Values estimated by a neural network for real and hypothetical materials (not calculations).

When an AgInTeS(010) slab (Cc) (from the bulk band edges) is calculated with ML-HSE, the VBM depth below vacuum is 5.82 eV.
When the In0.25Ga0.75As0.0625Sb0.9375–AlGaSb (62.5% Al) heterointerface (substrate: InAs(001)) is calculated with ML-HSE06+SOC (remark: this method failed a lab check), the Ev(In0.25Ga0.75As0.0625Sb0.9375) - Ev(Al0.625Ga0.375Sb) is 0.32 eV.
We ran ML-r²SCAN on Mg2Cu3Si2AgTe4S4 (C2) and found that its electron band mass is 0.266 m₀.
We ran ML-r²SCAN+rVV10 with HSE06 band edges on Ta3B2(110) on WO3(001) (remark: this method failed a lab check) and found that its Schottky barrier Φn is -0.96 eV.
We ran ML-r²SCAN+rVV10 on an YGa11N12(010) slab (Pmc21) and found that its surface energy σ is 1.76 J/m^2.
When melt-quenched amorphous Zr81Ti16N3 is calculated with ML-r²SCAN (remark: a learned potential made the glass), the mass density ρm is 6.25 g/cm³.
We ran ML-r²SCAN on a dilute Te solute in W (Pm-3n) and found that its heat of solution with respect to the pure elemental solute is 3.04 eV.
When ScNi2Ga on Ga2AsSb(001) is calculated with ML-r²SCAN with HSE06 band edges (remark: this method failed a lab check), the Schottky barrier Φn is -0.14 eV.
We ran ML-r²SCAN with hybrid band edges on the a-Sr0.7Zr0.3O1.3/GaN interface (remark: a learned potential made the glass; this method failed a lab check) and found that its electron tunneling barrier is 1.55 eV.
When CuGaTeS (Cc) (absolute temperature 300 K) is calculated with ML-r²SCAN+rVV10, the lattice thermal conductivity without isotope scattering is 8.6 W/m-K.
When Cu3Au(111) deposited on Zr-terminated CaZrO3(010) is calculated with ML-r²SCAN+rVV10 with HSE06 band edges, the Schottky barrier Φn is 2.41 eV.
We ran ML-r²SCAN with HSE06 band edges on a Si dopant on an Al site in Ca11Al14O32 (C2) (at the allowed chemical potentials that minimize its formation energy) (remark: further charges may be stable) and found that its defect formation energy with EF halfway between the VBM and CBM is -1.27 eV.
When the (0001) surface of EuAuP (P63/mmc) is calculated with ML-r²SCAN, the surface energy σ is 1.05 J/m^2.
When the single-layer PdSe2/Ir(111) interface is calculated with ML-r²SCAN+rVV10, the unrelaxed work of separation W_sep is 2.70 J/m^2.
We ran ML-r²SCAN on C and N on each other's sites in C7H18N2O6 (P21) (charge: 0) and found that its site-exchange energy for two neighboring atoms is 0.93 eV.
We ran ML-r²SCAN on the (111) surface of Bi2MgSbO4(TeO3)2 (P-1) and found that its surface energy σ is 0.36 J/m^2.